Machine-learning estimates, not calculations

a Pnnm OsP2(010)/Fm-3m LiCl(100) stack was studied in ML-r2SCAN+rVV10, where its work of separation equals 0.31 J/m².
Within ML-r2SCAN+rVV10, a P2_13 RuGe(100)/P6_3mc AlN(10-10) stack is found to have a work of separation of 2.25 J/m².
a Pm-3m BaMoO3(100)/P-4m2 Ga2AsP(112) [zincblende (110)] stack was studied in ML-r2SCAN+rVV10 (remark: this method failed a lab check: work of separation), where its work of separation equals 0.88 J/m².
Within ML-r2SCAN+rVV10, a Cmcm Nb2B3(010)/Pn-3m SiC2N4(110) stack (remark: this method failed a lab check: work of separation) is found to have a work of separation of 1.22 J/m².
Within ML-r2SCAN+rVV10, Fm-3m ScSb(100) on Fm-3m GeTe(110) (remark: this method failed a lab check: work of separation) is found to have a work of separation of 0.74 J/m².
an I4/mmm Ba4As2O(001)/P4_32_12 ZnP2(001) stack was studied in ML-r2SCAN+rVV10, where its work of separation equals 1.05 J/m².
Within ML-r2SCAN+rVV10, a P4_132 Mo3Al2C(110)/Pnma CaSnO3(100) stack (remark: this method failed a lab check: work of separation) is found to have a work of separation of 2.89 J/m².
a Cmcm Pd3S(001)/P6_3/mmc Ti2GaC(0001) stack was studied in ML-r2SCAN+rVV10, where its work of separation equals 4.45 J/m².
Within ML-r2SCAN+rVV10, a Pm-3m HoTl(111)/I4/mcm Zr2Ni(110) stack is found to have a work of separation of 3.14 J/m².
P63/mmc Ti2AlN(0001) on P-3m1 SrMg2N2(0001) was studied in ML-r2SCAN+rVV10 (remark: this method failed a lab check: work of separation), where its work of separation equals 1.25 J/m².
Within ML-r2SCAN+rVV10, P21212 Pd7Se4(110) on Pnma TcP3(100) (remark: this method failed a lab check: work of separation) is found to have a work of separation of 2.33 J/m².
Within ML-r2SCAN+rVV10, a P-6m2 TaN(11-20)/R-3m Bi2Te3(0001) stack (remark: this method failed a lab check: work of separation) is found to have a work of separation of 1.53 J/m².
Within ML-r2SCAN+rVV10, a Fm-3m Li2Te(110)/P4_2/mnm SnO2(110) stack is found to have a work of separation of 0.9 J/m².
Within ML-r2SCAN+rVV10, a P6_3/mmc YCuO2(10-10)/P4/n SrBr2(100) stack is found to have a work of separation of 1.03 J/m².
Within ML-r2SCAN+rVV10, a R-3c Zr3O(0001)/P6_3/mmc Sr(0001) stack is found to have a work of separation of 1.77 J/m².
Within ML-r2SCAN+rVV10, a P4/mmm MnPt(101)/Fm-3m Pd(111) stack is found to have a work of separation of 4.19 J/m².